monoclinic Nb2Se3 (10-1)/zinc-blende AlSb (110) Schottky contact / ML-r2SCAN+rVV10 with HSE06 band edges (remark: this method failed a lab check) / φBn: 1.1 eV
Al2In2WSeO12 in Pmm2 / ML-r2SCAN / average electron effective mass: 0.6 mₑ
AlCaBS4 in Ama2 / ML-r2SCAN / rigidity modulus: 28 GPa
Sn impurity in Pd at T = 550 K / ML-r2SCAN / GB segregation free energy: -0.3 eV
OsSi2Te2 in P21/c, (010) facet / ML-r2SCAN / surface energy: 0.8 J/m²
a-As12Ge8Se67Sn13 / ML-r2SCAN (remark: a learned potential made the glass) / ε(0): 12
ordered Sr0.5Ca0.5OHBr in P3m1 / ML-r2SCAN / B0: 31 GPa
Ga8Zn3La3 in Immm / ML-r2SCAN / plasma frequency: 3.6 eV
Li3MnNb4O12 in P1, neutral O vacancy, O-rich / ML-r2SCAN / defect formation enthalpy ΔHf: 5.6 eV
CsRb3Au4 in Pmm2 / ML-r2SCAN+rVV10 (remark: without LO-TO splitting) / maximum zone-center phonon frequency (no LO-TO splitting): 122 cm⁻¹
cubic Fe (111)/trirutile ZnSb2O6 (100) Schottky contact, lattice match 3 / ML-r2SCAN+rVV10 with HSE06 band edges (remark: this method failed a lab check) / φBn: -0.4 eV
NbCsNa3O3F3 in I4mm / ML-G0W0 with spin-orbit coupling / predicted bandgap energy: 6.2 eV
junction between SiGe (Ge content 75%) and AlAsP (P content 18.75%), (110) orientation, at the in-plane lattice constant of Ge / ML-HSE06 with spin–orbit coupling (remark: this method failed a lab check) / valence band discontinuity ΔEv (positive if higher in Si0.25Ge0.75): 1.1 eV
PH2Al6 in P-62m, (30-32) facet / ML-RPBE / H adsorption energy (RPBE): 0.0 eV
CrB-type NbB (111) with a K (110) overlayer / ML-r2SCAN+rVV10 (remark: this method failed a lab check) / interfacial cleavage energy: 1.0 J/m²
cubic Co2MnSi (110) on top of cubic SrTiO3 (110) / ML-r2SCAN+rVV10 (remark: this method failed a lab check) / work of separation (WoS): 1.3 J/m²
Zr3BN2 in Immm, (001) surface / an ML model of the study of adsorption in HSE06 (starting from r2SCAN's structures) / DFT-HSE06 adsorption energy of atomic hydrogen: -0.4 eV
ZrW2/Ga2AsP (110) / ML-r2SCAN / energy per unit interface area: 0.2 J/m²
MoSc on top of amorphous HfSiO4, with 7 O/nm² at the interface / ML-r2SCAN (remark: a learned potential made the glass) / rigid work of separation: 2.4 J/m²
Mg3CaGe2 in Pnma, (121) facet / an ML model of the study of adsorption in HSE06 (starting from r2SCAN's structures) / DFT-HSE06 adsorption energy of atomic sulfur: -2.0 eV
Al2Ca3O6 in R-3, Ca(Al), at the chemical potential limit most favorable to the defect / ML-r2SCAN with HSE06 band edges (remark: further charges may be stable) / E_form (EF at midgap): 1.6 eV
Pmn21 Cu2MgSiSe4(010) on I41/a ZrGeO4(112), fit 2 / ML-r2SCAN+rVV10 (remark: this method failed a lab check) / work of separation (WoS): 0.8 J/m²
TaZr on amorphous Al2O3 with 7 O/nm² between them / ML-r2SCAN (remark: a learned potential made the glass) / rigid work of separation: 2.4 J/m²
Sc3Mg on top of amorphous Al2O3 / ML-r2SCAN (remark: a learned potential made the glass) / rigid work of separation: 3.6 J/m²
crystalline ReW on top of amorphous Al2O3, with 4.5 O/nm² at the interface / ML-r2SCAN (remark: a learned potential made the glass) / rigid work of separation: 2.0 J/m²
Ca7ZrN6 in Ibam / ML-r2SCAN / B0: 85 GPa
Cd2P2O7 in C2/m, (110) surface / ML-r2SCAN / r²SCAN ΔE_ads(H): 1.1 eV
Zn3Ni2 in I4/mmm / ML-r2SCAN / formation energy per atom: -0.2 eV atom⁻¹
amorphous Hf0.49Ta0.43P0.08O2.25 / ML-r2SCAN (remark: a learned potential made the glass) / ε(0): 16
amorphous silicon calcium oxynitride (Si0.88Ca0.12O1.166N0.476) / ML-r2SCAN+rVV10 (remark: a learned potential made the glass) / modulus of elasticity: 106 GPa
Ca5Pt2Bi in I4/mcm / ML-r2SCAN / plasma frequency: 2.1 eV
PtHf2 in I4/mmm, (103) facet / ML-r2SCAN / electron work function: 4.1 eV